Estimates, from a fitted model

Columns: ML-estimated forbidden gap [electron volts]; ML-estimated bulk modulus [GPa]
Cu(NSnS)2 0.79 80
Rb2LiScF6 9.84 42
KTi2Bi0.3Y0.7O6 3.13 150
Cs2NbAg2S4 2.67 21
MgZn2Si2SnAs6 1.44 69
Au5As5Se12 0.93 29
AlAuSeCl4 2.44 11
NaGe3As3 1.64 28
Ca3Cu2Br1.98Cl0.02S4 1.98 44
CsNbWSe0.9O5.1 2.15 39
Gd2FeNiO6 1.61 160
CsTl0.81Rb0.09Cl3 2.55 15
Sr5Se0.25S4O0.75 3.91 57
CsNd2WAg3S7 1.73 44
Tl3SbSe3 1.26 19
triclinic FeSi4B4 (P1, No. 1) 1.28 180